Surrogate-model predictions

We ran ML-estimated r2SCAN+rVV10 on K(110) on an YF$_3$(001) (β-YF3 structure) substrate (remark: this method failed a lab check: a work of adhesion's change between two substrates) and found that its interface separation energy is 0.55 J/m^2.